Q: What does ML-r²SCAN and r²SCAN+rVV10 give for P3Sb5Si4Zn4 [P4mm]?
A: The static dielectric constant is 14.1.

Q: What does ML-r²SCAN and r²SCAN+rVV10 give for AsCdGaS [C2/c]?
A: The static dielectric constant is 11.6.

Q: What does ML-r²SCAN and r²SCAN+rVV10 give for Cl6CoK2Mg [P3]?
A: The static dielectric constant is 6.9.

Q: What does ML-DFT-r2SCAN give for Bi6STe8 [R-3]?
A: The static dielectric constant is 67.